{"compound": "andalusite (Al2SiO5)", "method": "ML-DFT-r2SCAN", "heat of formation [eV per atom]": -3.19}